Estimates, from a fitted model

ML-estimated bulk modulus [GPa]
Ce3Sb2 = 59
fluorine (F) = 4.01
Nd2Os [Pbcn] = 59
La0.04Nd1.96O3 = 137
NaOs2O6 = 160
CsNaMgHF5 = 30.8
KFeBr3 = 18.0
CrPdGe = 121
GdSi8Ir9Au2 = 234
Ti2SnRu0.03C0.97 = 154
YRh12 = 233
V0.9Cr0.1 = 168
Cs2Zr3Ge3CuO14 = 83
NaB(SiO3)2 = 83
InSi4 = 79
barium diboride (BaB2) = 65
NiMnP = 131
Eu5Hf6In9 = 60
Ge5Te4S = 37.0
Nb0.87Ti0.13 = 159
Ir0.79Co0.21O2 = 272
Sr0.1Ba0.9LiF3 = 73
RbCrGe2O6 [#15] = 92
Tl5In2B3Mo6S28 = 21.3